{"compound": "V4NiAsGe2", "space_group": "P-6m2", "method": "ML-r2SCAN", "lowest plasmon excitation energy [eV]": 19.2}
{"compound": "RbAgGeF6", "space_group": "Cm", "method": "ML-HSE06", "cell volume per atom [A^3/atom]": 16.9}